# Neural-network predictions for known or invented materials

With ML-GGA-PBEsol, we obtain for TiCu20Pd3Pt18 (F-43m) a formation energy of -0.18 eV/atom.